compound	space group	case	functional	remark	result
ScAl₃NiGeRuC₂	Amm2, #38	-	ML-r2SCAN meta-GGA	-	rms Fermi velocity 4.30 ×10⁵ m/s
Sc₈Si₂As₄SO	P2/m, #10	-	ML-r2SCAN+rVV10	-	cohesive energy 5.48 eV/atom
GaCu₅Bi₇Pd₄₂Se₂₀	I4̄m2, #119	-	ML-r2SCAN meta-GGA	-	permittivity at 633 nm (ε2) 20.0
CaRhAs	P-62m	-	ML-r2SCAN meta-GGA	-	formation energy with spin-orbit coupling -1.00 eV/atom
Ca₂Cu₃Sn₂W	P4/mbm, #127	-	ML-r2SCAN meta-GGA	-	Debye temperature of the mean phonon frequency 261 K
MgCu2SbO6	R3	-	ML-r2SCAN+U	-	mean field temperature 120 K
OsO₂Be	Cmcm, #63	-	ML-r2SCAN+rVV10	-	electron density of states mass 1.66 m_e
wurtz-stannite Ag₂ZnSiS₄	-	N_Si center, in the growth that favours it most	ML-r2SCAN with HSE06 band edges	further charges may be stable	formation energy with Fermi level at valence band top (charge 0) 3.83 eV
AlGdNaSe4	Pmm2	-	ML-r2SCAN meta-GGA	-	size of the spin polarisation at Fermi level 2.6 %
CsRbWS₄	P2₁/m, #11	-	ML-r2SCAN+rVV10	-	distance to the next valence band 0.004 eV
Mo(110) on PtCoO2(11−20) (delafossite structure)	-	-	ML-r2SCAN+rVV10	this method failed a lab check	contact angle 80 degrees
amorphous Ta53Al24Ge12Ti11 oxide	-	-	ML-r2SCAN with HSE06's shift	a learned potential made the glass; this method failed a lab check	refractive index at 633 nm 1.980
Mn₆HfS₈	Fm3̄m, #225	-	ML-r2SCAN meta-GGA	-	Debye temperature of the mean phonon frequency 348 K
SrBe(SbO₄)F	Cc, #9	at 300 K	ML-r2SCAN meta-GGA	-	tunnelling percent of conductivity 14.4
Ba4YSc3Pt6Rh2	P3m1	-	ML-r2SCAN meta-GGA	-	highest plasma frequency 2.68 eV
BaInGa	P213	-	ML-r2SCAN meta-GGA	-	unscreened plasma energy of free electrons 1.31 eV